Surrogate-model predictions for possibly hypothetical materials (not calculations).

| Formula | Space group | Case | Method | Remark | Result |
|---|---|---|---|---|---|
| Sc6Al4Co5O20 | P-3 | - | ML-r2SCAN+U and HSE06 | - | static dielectric constant ε_0 13.2 |
| AlF3(01-12) [R-3c] on a Ga2O3(0001) [R-3c] substrate | - | - | ML-r2SCAN+rVV10 | this method failed a lab check | work of separation W_sep 0.86 J/m2 |
| CdGa2In2Te8Zn(100) surface | #82 | - | ML-r2SCAN+rVV10 | - | IP 5.47 eV |
| Al2BeGeN4 | #121 | - | ML-HSE06 | - | predicted band gap 4.73 eV |
| In3Rh2Ta2 | #166 | - | ML-r2SCAN | - | elastic shear modulus 46.5 GPa |
| AuNa2NpO6 | #34 | - | ML-r2SCAN | - | m_h* 3.06 m_0 |
| O8P2VZr | #14 | Vac_{P} migration, ion charge: 2, path: the easiest | ML-HSE06 on a learned potential's paths | - | migration barrier E_m 2.52 eV |
| AlRh5Sc6 | #71 | - | ML-r2SCAN | - | B_0 134 GPa |
| Ca4CsIn3 | #194 | - | ML-PBEsol | - | electrical resistivity at 300 K 75 uOhm cm |
| Ir5Nb3(010) surface | #65 | - | ML-r2SCAN | - | work function Φ 4.66 eV |
| Ta2O5/Sc2O3-doped SiO2 glass (17.4 mol% Ta2O5 and 2.4 mol% Sc2O3) | - | - | ML-r2SCAN | a learned potential made the glass | formation energy per atom (ΔE_f) -2.95 eV per atom |
| HfMg3Zr3 | #176 | - | ML-r2SCAN | - | elastic shear modulus 34.6 GPa |
| Cd2TiF6 | R-3 | - | ML-r2SCAN+U | - | elastic shear modulus 7.1 GPa |
| SiO2-Al2O3-Ta2O5 glass (24.4 mol% Al2O3 and 3.8 mol% Ta2O5, balance SiO2) | - | - | ML-r2SCAN | a learned potential made the glass | formation energy per atom (ΔE_f) -2.97 eV per atom |
| CdPtSm | #119 | - | ML-r2SCAN | - | B_0 95 GPa |
| B6Bi2Fe3O18Y | #2 | - | ML-HSE06 | - | electronic contribution to the dielectric constant 4.01 |
| Au(100) [Fm-3m] on a GdInO3(10-10) [P63cm] substrate | - | - | ML-r2SCAN+rVV10 with HSE06 band edges | this method failed a lab check; 4f levels left out | n-type barrier height 1.31 eV |
| Ga4La2Pt3Zn | #115 | - | ML-r2SCAN | - | plasma frequency ω_p 4.37 eV |
| Gd7O26V8 | #1 | - | ML-r2SCAN+U | without LO-TO splitting | highest Γ-point phonon frequency 783 cm^-1 |
| Ge2Y(110) surface | #65 | - | ML-r2SCAN | - | E_ad of F using r²SCAN -2.03 eV |
| Ag3CaY | #63 | - | ML-r2SCAN | - | plasma frequency ω_p 4.05 eV |
| Bi2MgO6(110) [P42/mnm] on a CdTe(110) [F-43m] substrate | - | - | ML-r2SCAN+rVV10 | this method failed a lab check | work of separation W_sep 1.39 J/m2 |
| P4/nmm Ba2OTe(001) on F-43m CuI(110) | - | - | ML-r2SCAN+rVV10 | this method failed a lab check | work of separation W_sep 0.32 J/m2 |
| MgPSe3(0001) [R-3] on top of LiC(011) [Immm] | - | - | ML-r2SCAN+rVV10 with HSE06 band edges | - | VBO (MgPSe3 relative to LiC) -0.42 eV |